These calculated values have been blurred a little, so none is exact

Q: What does approximate HSE06 give for La on Hf's site next to interstitial Li in monoclinic HfO2?
A: The transition level above valence band (+2/+1) is 0.17 eV.